Machine-learned estimates follow: all values approximate what the named method would give, and none is a calculation or measurement. Some random noise has been added.

Our estimated HSE06 estimate of the binding energy for zinc-blende BAs with the Sb-on-As substitution sitting right next to the B vacancy (remark: all defects neutral) is 1.28 eV.
Our estimated r2SCAN estimate of the segregation energy (best interface site versus semiconductor bulk, negative values favour pile-up) for a single Cr interstitial at the Si(111) face beneath a layer of Al (remark: an idealized interface) is -1.73 eV.
Density functional theory with estimated r2SCAN puts the work of adhesion (energy per area to part the interface into relaxed surfaces, leaving the impurity where the energy is lower) for a layer of Pd(001) on a substrate of rhombohedral oxyfluoride-type YOF(0001) with an amount of Cl equivalent to 0.87 ML sandwiched between them (remark: not checked against measurements) at 0.00 J/m2.
The pairwise binding energy that estimated HSE06 assigns to interstitial Co and C on the O sublattice on neighbouring sites in monoclinic HfO2 (remark: all defects neutral) is 5.23 eV.
Based on estimated HSE06, the pairing energy (isolated neutral defects minus neutral pair, positive if bound) for the nearest-neighbour configuration of a single vacancy and a substitutional Sr atom in Ge is estimated at about 3.0 eV.
Entry for the complex formed when the Nb interstitial joins a vacancy with two In on neighbouring lattice sites in Ge (remark: all defects neutral): estimated HSE06 stepwise interstitial binding energy = 2.2 eV.
For the relaxed separation energy per unit area of the Nb(110)/CrB-type NbB(111) interface with 5.7 atoms/nm² of O (remark: not checked against measurements), estimated r2SCAN yields 3.52 J/m².
In this work, the neutral-pair binding energy (positive when the pair is more stable than its separate neutral parts) for Zr at a site normally held by Al with F substituting for O as its nearest neighbour in θ-Al2O3 at the estimated HSE06 level is 0.3 eV.
For a system consisting of Se at a site normally held by S as a nearest neighbour of Co on the Mo sublattice in monolayer MoS2 (remark: all defects neutral), the estimated HSE06 pair binding energy is 0.31 eV.
The estimated HSE06 data give the binding energy for substitutional Sb on the O site and an extra Pd atom between lattice sites in adjacent positions in the θ-Al2O3 lattice (remark: all defects neutral) as 4.13 eV.
The predicted solute segregation energy (energy with the dopant at its preferred interface site less that with it in the semiconductor) for an interstitial B atom at the interface that SiGe(001) forms with amorphous Y2O3 (remark: an idealized interface; a learned potential made the glass), using estimated r2SCAN, is about -1.7 eV.
Estimated r2SCAN predicts the segregation energy (final minus initial energy as the dopant leaves the semiconductor interior for the best interface site) for a single Ta interstitial at the junction of ZrCu5 and Si(111) (remark: an idealized interface) to be -2.39 eV.
